None of the values below was calculated or measured; each is a machine-learned estimate of what the named method would yield. Some random noise has been added.

Note on a single C interstitial at an interface site in the Ta2AlC/Si(001) stack (remark: an idealized interface): best-site segregation energy with ML-predicted r²SCAN is -2.72 eV.
[ML-predicted HSE] The binding energy (positive if they attract) (between neutral defects) for the (Sb$_{Se}$ + O$_{i}$) complex in 2H-tungsten(IV) selenide is -0.6 eV.
Based on ML-predicted r²SCAN, the separation energy per unit area (after relaxation, impurity kept on the side that minimizes the energy) for the W(110)/Ta-terminated TaN(10-12) (tungsten carbide structure) boundary decorated with an amount of S equivalent to 1/3 ML (remark: not checked against measurements) is estimated at 3.34 J m-2.
For Cu on Be's site next to Nb on Be's site in wurtzite BeO (P63mc), the binding energy of the complex (positive if bound) for neutral defects expected from ML-predicted HSE is about 7.4 eV.
